A fitted model's guesses for real and hypothetical materials (not calculations)

| Crystal | Symmetry | System | Functional | Heat-capacity-weighted anharmonic linewidth-to-frequency ratio in percent |
|---|---|---|---|---|
| CuScSe2 | Pnma | at 300 K | ML-r2SCAN+rVV10 | 4.3 |
| orthorhombic LaGa2O4F | Pbca, no. 61 | at 300 K | ML-r²SCAN | 3.6 |
| La3MoO7 | P212121 | at 300 K | ML-r2SCAN+U | 4.1 |
| rhombohedral CaAl2Te2S2 | R-3m, no. 166 | at 300 K | ML-r²SCAN | 1.2 |
| tetragonal Lu2Mg2BeHfTi2O12 | I41/acd, no. 142 | at 300 K | ML-r²SCAN | 2.6 |
| Ca9Mg3In4N12 | P1 | at 300 K | ML-r²SCAN | 2.8 |
| monoclinic americium copper tin sulfide (Am3CuSnS7) | Cc, no. 9 | at 300 K | ML-r²SCAN | 3.2 |
| trigonal cesium manganese thallium selenide (Cs2Mn2TlSe4) | P-3m1, no. 164 | at 300 K | ML-r2SCAN+rVV10 | 4.8 |
| orthorhombic Rb2SiP2 | Ibam, no. 72 | at 300 K | ML-r2SCAN+rVV10 | 2.5 |
| orthorhombic cesium yttrium zinc sulfide (CsYZnS3) | Cmcm, no. 63 | at 300 K | ML-r2SCAN+rVV10 | 1.8 |
| orthorhombic SbTeI | Pnma, no. 62 | at 300 K | ML-r2SCAN+rVV10 | 2.8 |
| BaPo | Fm-3m | at 300 K | ML-r2SCAN+rVV10 | 1.1 |
| triclinic cadmium zinc sulfide (CdZn2S3) | P1, no. 1 | at 300 K | ML-r2SCAN+rVV10 | 1.4 |
| CsFeS3 | P21/c | at 300 K | ML-r2SCAN+rVV10 | 2.8 |
| orthorhombic KBaPO4 | Pnma, no. 62 | at 300 K | ML-r²SCAN | 4.6 |
| cubic double perovskite Sr2ZnMoO6 | - | at 300 K | ML-r2SCAN+U | 5.2 |